Compound, Symmetry, Theory, avg. Im ε_inter for λ from 800 to 2500 nm
hexagonal Cs10Lu6Sc4Ga11, "P-6, #174", ML-DFT (r2SCAN), 18.5
Fe2Ni9In, P4/mmm, ML-DFT (r2SCAN), 46.1
cubic CrBi2S4, "Fd-3m, #227", ML-r2SCAN+rVV10, 5.8
orthorhombic La4Ir3Te, "Pmm2, #25", ML-DFT (r2SCAN), 22.7
monoclinic Y3Zn9CuPd6Au4, "C2/m, #12", ML-DFT (r2SCAN), 50.0
hexagonal GdAgPb, "P6_3mc, #186", ML-DFT (r2SCAN), 16.5
tetragonal BiFeIr2, "I4/mmm, #139", ML-DFT (r2SCAN), 34.1
monoclinic CaYFeCu4Ir, "P2_1/m, #11", ML-DFT (r2SCAN), 38.8
orthorhombic Au5Rh6Bi, "Cmmm, #65", ML-DFT (r2SCAN), 52.0
tetragonal TiTa2Pt, "P4_2/mmc, #131", ML-DFT (r2SCAN), 56.6
monoclinic TiIrAg2, "P2_1/m, #11", ML-DFT (r2SCAN), 32.1
Cs2IrN2, P-3m1, ML-DFT (r2SCAN), 2.4
CaLaIr2In2, P-3m1, ML-DFT (r2SCAN), 32.6
Zr5AgIn4, P4/mmm, ML-DFT (r2SCAN), 28.9
trigonal CuTiSe2, "P3m1, #156", ML-r2SCAN+rVV10, 10.1
trigonal Sr6Zn8As8Pd4Pt3, "P-3, #147", ML-DFT (r2SCAN), 14.7
triclinic Li3TlAg12I24, "P1, #1", ML-r2SCAN+rVV10, 6.0
rhombohedral Ca4LaY3S8, "R-3m, #166", ML-r2SCAN+rVV10, 3.3
Yb2Mg2Sc4Co2Pd3, Pnma, ML-DFT (r2SCAN), 43.4
cubic Hf2MoIr, "Fm-3m, #225", ML-DFT (r2SCAN), 26.6
monoclinic Ca3ZnNi3, "C2/m, #12", ML-DFT (r2SCAN), 33.0
YInBi6, P4/mmm, ML-DFT (r2SCAN), 70.1
rhombohedral Ca15Ag12Te6Pd3Pt4, "R3, #146", ML-DFT (r2SCAN), 21.4
Ti2NiRh2CuAl2, P3m1, ML-DFT (r2SCAN), 32.3
orthorhombic La2MgIr4Sn3, "P222_1, #17", ML-DFT (r2SCAN), 30.4
monoclinic Ba4Rh7Ge6, "Pm, #6", ML-DFT (r2SCAN), 28.5
monoclinic Sc6Co5Ge, "P2/m, #10", ML-DFT (r2SCAN), 22.0
orthorhombic GaTi6N4, "Cmcm, #63", ML-DFT (r2SCAN), 40.0
tetragonal MnFe7P2, "I4/mmm, #139", ML-DFT (r2SCAN), 42.9
hexagonal BaSr3Th6Mg2Ge3, "P-6, #174", ML-DFT (r2SCAN), 37.9
La4Ni2SnS4, C2/m, ML-DFT (r2SCAN), 13.0
PdSbSe4, C2/m, ML-r2SCAN+rVV10, 15.1